Q: What does ML-r2SCAN+rVV10 give for the YSbSe3(001) surface (space group P21/m) (from the bulk band edges)?
A: The valence band maximum below the vacuum level is 5.61 eV.

Task: estimate the ML-hybrid DFT (HSE06) result for the SmRb2P2S7(20-1) surface (space group C2) (from the bulk band edges) (remark: 4f levels left out).
Answer: valence band maximum below the vacuum level 5.65 eV

Task: estimate the ML-DFT (r2SCAN) result for the MnCd2O4(311) surface (space group Pbam) (from the bulk band edges).
Answer: valence band maximum below the vacuum level 5.81 eV

Task: estimate the ML-r2SCAN+rVV10 result for the (0001) surface of BeNH (space group P-3m1) (from the bulk band edges).
Answer: valence band maximum below the vacuum level 4.09 eV

Q: What does ML-hybrid DFT (HSE06) give for the LuPrSe3(110) surface (space group Cmcm) (from the bulk band edges) (remark: 4f levels left out)?
A: The valence band maximum below the vacuum level is 5.89 eV.

Task: estimate the ML-DFT (r2SCAN) result for the (102) surface of DyZnAsO (space group P4/nmm) (from the bulk band edges) (remark: 4f levels left out).
Answer: valence band maximum below the vacuum level 4.17 eV

Q: What does ML-hybrid DFT (HSE06) give for the ordered Mg0.5Zn0.5O(11-20) surface (space group P3m1) (from the bulk band edges)?
A: The valence band maximum below the vacuum level is 6.53 eV.

Q: What does ML-hybrid DFT (HSE06) give for the Hf5Ca12GeO24(101) surface (space group P-1) (from the bulk band edges)?
A: The valence band maximum below the vacuum level is 5.85 eV.

Q: What does ML-hybrid DFT (HSE06) give for the ReSm3O7(133) surface (space group Amm2) (from the bulk band edges) (remark: 4f levels left out)?
A: The valence band maximum below the vacuum level is 5.06 eV.

Task: estimate the ML-hybrid DFT (HSE06) result for a (11-1)-oriented surface of InTaO4 (indium tantalate) (space group P2/c) (from the bulk band edges).
Answer: valence band maximum below the vacuum level 8.49 eV

Q: What does ML-hybrid DFT (HSE06) give for the (110) surface of Sn2(SeN3)2(SeN4) (space group C2/c) (from the bulk band edges)?
A: The valence band maximum below the vacuum level is 6.74 eV.

Task: estimate the ML-r2SCAN+rVV10 result for the (100) surface of MgZnTe2 (space group Pna21) (from the bulk band edges).
Answer: valence band maximum below the vacuum level 5.76 eV

Task: estimate the ML-hybrid DFT (HSE06) result for the MoBe3N4(001) surface (space group Pmn21) (from the bulk band edges).
Answer: valence band maximum below the vacuum level 6.83 eV

Q: What does ML-hybrid DFT (HSE06) give for the (121) surface of Pb2MnTeO6 (space group I4/m) (from the bulk band edges)?
A: The valence band maximum below the vacuum level is 6.07 eV.

Q: What does ML-r2SCAN+U give for the Hf6Ba2O13(100) surface (space group C2/m) (from the bulk band edges)?
A: The valence band maximum below the vacuum level is 2.83 eV.

Task: estimate the ML-DFT (r2SCAN) result for the Sr6YGaAl6O18(3-2-12) surface (space group R-3) (from the bulk band edges).
Answer: valence band maximum below the vacuum level 6.29 eV

Q: What does ML-hybrid DFT (HSE06) give for the PbIn2F6(013) surface (space group Fmmm) (from the bulk band edges)?
A: The valence band maximum below the vacuum level is 6.10 eV.

Q: What does ML-DFT (r2SCAN) give for the BaZr4As6O24(01-12) surface (space group R-3) (from the bulk band edges)?
A: The valence band maximum below the vacuum level is 8.01 eV.

Task: estimate the ML-hybrid DFT (HSE06) result for the Y7Li3Ge2S8(10-1) surface (space group P-1) (from the bulk band edges).
Answer: valence band maximum below the vacuum level 4.03 eV

Q: What does ML-DFT (r2SCAN) give for the Bi2SF4(10-1) surface (space group Cm) (from the bulk band edges)?
A: The valence band maximum below the vacuum level is 6.20 eV.

Q: What does ML-hybrid DFT (HSE06) give for the WCuNi2O6(100) surface (space group Fm-3m) (from the bulk band edges)?
A: The valence band maximum below the vacuum level is 6.99 eV.

Q: What does ML-hybrid DFT (HSE06) give for the C10H13Ba11Pr(010) surface (space group P-1) (from the bulk band edges) (remark: 4f levels left out)?
A: The valence band maximum below the vacuum level is 2.69 eV.

Q: What does ML-hybrid DFT (HSE06) give for the CuBiSe2(10-11) surface (space group R-3m) (from the bulk band edges)?
A: The valence band maximum below the vacuum level is 5.04 eV.

Q: What does ML-DFT (r2SCAN) give for the Ra2P2O7(011) surface (space group Pnma) (from the bulk band edges)?
A: The valence band maximum below the vacuum level is 5.00 eV.